| formula | space group | system | functional | work function φ [eV] |
|---|---|---|---|---|
| ScAg<sub>2</sub>Zn intermetallic | Fm-3m | (210)-oriented surface | ML-r2SCAN+rVV10 | 3.87 |
| yttrium palladium arsenide (YPd<sub>2</sub>As<sub>2</sub>) | I4/mmm | (101)-oriented surface | ML-r²SCAN | 4.29 |